Properties predicted by machine learning for known or invented materials (not first-principles results).

Task: estimate the ML-DD-RSH-CAM result for Ba vacancy in BaSrVS4 (P21/m) (remark: further charges may be stable).
Answer: transition level above valence band (0/-1) 0.89 eV

Task: estimate the ML-DFT-HSE06 result for a selenium-on-chlorine substitution (Se_Cl) in TaI₂Cl₂ (Immm, No. 71) (remark: further charges may be stable).
Answer: transition level above valence band (0/-1) 1.14 eV

Q: What does ML-r²SCAN with HSE06 band edges give for a magnesium antisite on the strontium site (Mg_Sr) in HfMg₃SrN₄ (I4₁/a, No. 88) (remark: further charges may be stable)?
A: The transition level above valence band (0/-1) is 3.40 eV.

Q: What does ML-DFT-HSE06 give for a vacant copper site (Va_Cu) in CuCrCaSSe₂ (Pma2, No. 28) (remark: further charges may be stable)?
A: The transition level above valence band (0/-1) is 0.05 eV.

Task: estimate the ML-DFT-HSE06 result for a manganese antisite on the gallium site (Mn_Ga) in Ga₂MnS₄ (Fddd, No. 70) (remark: further charges may be stable).
Answer: transition level above valence band (0/-1) 0.84 eV

Q: What does ML-DD-RSH-CAM give for a potassium-on-barium substitution (K_Ba) in Ba₂Si₅N₈ (Pmn2₁, No. 31) (remark: further charges may be stable)?
A: The transition level above valence band (0/-1) is 1.08 eV.

Q: What does ML-DFT-HSE06 give for a vacant rubidium site (Va_Rb) in Cu₄Y₄Rb₂S₉ (C2/m, No. 12) (remark: further charges may be stable)?
A: The transition level above valence band (0/-1) is 0.02 eV.

Q: What does ML-r²SCAN+rVV10 with HSE06 band edges give for a niobium-on-tellurium substitution (Nb_Te) in TeO₈P₂ (C2/m, No. 12) (remark: further charges may be stable)?
A: The transition level above valence band (0/-1) is 2.12 eV.

Task: estimate the ML-DFT-HSE06 result for a zirconium-on-oxygen substitution (Zr_O) in BaMo₄O₁₆P₂ (I-42m, No. 121) (remark: further charges may be stable).
Answer: transition level above valence band (0/-1) 2.46 eV

Task: estimate the ML-r²SCAN+rVV10 with HSE06 band edges result for an oxygen antisite on the bromine site (O_Br) in SnPO₃Br (P2₁/c, No. 14) (remark: further charges may be stable).
Answer: transition level above valence band (0/-1) 1.13 eV

Task: estimate the ML-DFT-HSE06 result for an aluminum-on-tin substitution (Al_Sn) in benitoite-type SnBaSi₃O₉ (remark: further charges may be stable).
Answer: transition level above valence band (0/-1) 0.93 eV

Task: estimate the ML-DFT-HSE06 result for an iron-on-magnesium substitution (Fe_Mg) in cubic perovskite SnMgO₃ (remark: further charges may be stable).
Answer: transition level above valence band (0/-1) 3.38 eV

Q: What does ML-r²SCAN with HSE06 band edges give for a strontium-on-rubidium substitution (Sr_Rb) in PtRb₂SeS (Imm2, No. 44) (remark: further charges may be stable)?
A: The transition level above valence band (0/-1) is 2.05 eV.

Q: What does ML-r²SCAN+rVV10 with HSE06 band edges give for a vacant potassium site (Va_K) in SnK₅P₃ (P2₁/c, No. 14) (remark: further charges may be stable)?
A: The transition level above valence band (0/-1) is 0.40 eV.

Task: estimate the ML-r²SCAN+rVV10 with HSE06 band edges result for a lead-on-bismuth substitution (Pb_Bi) in Bi₄Au₃Sm₃ (I-43d, No. 220) (remark: further charges may be stable; 4f levels left out).
Answer: transition level above valence band (0/-1) 0.00 eV

Q: What does ML-r²SCAN+rVV10 with HSE06 band edges give for an arsenic-on-germanium substitution (As_Ge) in GeS₂ (P2₁/c, No. 14) (remark: further charges may be stable)?
A: The transition level above valence band (0/-1) is 2.14 eV.